ML-r2SCAN with HSE06 band edges predicts that the RhSb/zinc sulfide (001) interface (remark: this method failed a lab check) has a Schottky barrier Φ_n of 1.76 eV.
ML-r2SCAN with HSE06 band edges gives LaGa2 on Si(001), with segregated H (remark: this method failed a lab check) a Schottky barrier Φ_n of 0.23 eV.
ML-r2SCAN with HSE06 band edges gives the purple plague/Ga2AsSb(110) interface (remark: this method failed a lab check) a Schottky barrier Φ_n of 0.16 eV.
ML-r2SCAN with HSE06 band edges predicts that the Ti3Pt5/InGaP2(110) interface (remark: this method failed a lab check) has a Schottky barrier Φ_n of 0.77 eV.
ML-r2SCAN with HSE06 band edges predicts that V on Ga2AsSb(001) (remark: this method failed a lab check) has a Schottky barrier Φ_n of 0.16 eV.
ML-r2SCAN with HSE06 band edges gives the ZrGa2/gallium arsenide (110) interface (remark: this method failed a lab check) a Schottky barrier Φ_n of 0.48 eV.
ML-r2SCAN with HSE06 band edges predicts that Au3In on AlN(0001) (remark: this method failed a lab check) has a Schottky barrier Φ_n of 2.33 eV.
ML-r2SCAN with HSE06 band edges predicts that WB on 6H-SiC(000-1) (remark: this method failed a lab check) has a Schottky barrier Φ_n of 0.99 eV.